Approximate values from a learned model for possibly hypothetical materials.

* Au(111) contact on CaZrO3(001), coincidence cell 2: ML-r2SCAN+rVV10 with HSE06 band edges (remark: this method failed a lab check) electron barrier 2.6 eV